These calculated values have been blurred a little, so none is exact

2H-MoS2 [P6_3/mmc], complex formed by a Nb substitutional on Mo and a Mo vacancy by approximate HSE06 (remark: Nb_Mo–v_Mo(-3) may not be converged) → triple acceptor level (3-/2-) below E_c 0.7 eV
hexagonal La2O3 [P-3m1], Al on La's site next to Zr on La's site by approximate HSE06 (remark: the host may rearrange around Al_La–Zr_La(+2)) → double donor level (+/2+) below E_c 4.61 eV
HfO2 [Pca2_1], complex formed by a N substitutional on O and an O vacancy by approximate HSE06 (remark: N_O–v_O(+5) may not be converged; a level of N_O–v_O may be missing) → transition level (3+/5+) below E_c 4.76 eV
alpha-quartz SiO2 [P3_221], complex formed by an As substitutional on Si and a N substitutional on O by approximate HSE06 → donor level (0/+) below E_c 6.74 eV
tungstenite (WS2) [P6_3/mmc], complex formed by a Cl substitutional on S and a Mo substitutional on W by approximate HSE06 → donor level (0/+) below E_c 0.6 eV
monoclinic ZrO2 [P21/c], Ti on Zr's site by approximate HSE06 → donor level (0/+) below E_c 5.25 eV
β-Si3N4, complex formed by a Mg substitutional on Si and a P substitutional on Si by approximate HSE06 → transition level (3-/-) below E_c 1.28 eV
h-BN [P63/mmc], C on N's site next to a vacancy of N by approximate HSE06 (remark: C_N–v_N(0) has rearranged away from the named sites) → donor level (0/+) below E_c 4.72 eV